According to ML-r2SCAN, Au3TiTe4 (space group P4mm) has a formation enthalpy of -0.28 eV atom⁻¹.
According to ML-r²SCAN+rVV10, Imma Zn2SnO4(010) [spinel (110)] on Fm-3m Au(100), fit 2 (remark: this method failed a lab check) has a separation work of 1.51 J m⁻².
According to ML-r2SCAN, the (1 1 0) face of CrSc3S6 (space group Ia-3) has a surface energy σ of 0.69 J m⁻².
According to ML-r²SCAN+rVV10, a SrSiO3(10-1)/ScPd3(100) stack, lattice match 2 (remark: this method failed a lab check) has a separation work of 1.30 J m⁻².
At the ML model of the study of adsorption in HSE06+D4 (starting from r²SCAN's structures) level, the (1 0 1) face of Zr2Ta2C3 (space group C2/m) shows an adsorption energy of nitrogen from HSE06 with the D4 dispersion correction of -2.93 eV.
According to ML-r2SCAN, KAl(CO3)(OH)2 (space group Imma) has a high-frequency dielectric constant ε_∞ of 2.34.
At the ML-r²SCAN+rVV10 level, amorphous Ge24Sb30S46 (at.%) (remark: a learned potential made the glass) shows a density ρ of 4.21 g cm⁻³.
At the ML-HSE06 level, SiP2 (space group Pnnm) shows a predicted band gap of 0.86 eV.
According to ML-r2SCAN, the (3 1 2) face of Zr2Ir (space group I4/mcm) has an electron work function of 3.77 eV.
At the ML-r²SCAN+rVV10 with HSE06 band edges level, Pb(111)/MgAl2O4(100), lattice match 2 (remark: this method failed a lab check) shows an n-type SBH of 2.81 eV.
According to ML-r²SCAN with HSE06 band edges, the interface between TiGa3 and ZnSe(001) (remark: this method failed a lab check) has an n-type SBH of 0.90 eV.
At the ML-r2SCAN level, the (101) surface of PdPt5Cu4 (space group P4/mmm) shows a surface energy σ of 1.84 J m⁻².